Rough figures, taken from calculations and perturbed at random

approximate r2SCAN run on SnO (space group P4/nmm), W interstitial, q = +3, tetragonal, unpaired electrons: 1 (remark: r2SCAN's barrier changed by +0.41 eV from the smaller supercell to the larger, so it may not be converged in the cell's size) finished: migration enthalpy (within the (0 0 1) plane) = 2.41 eV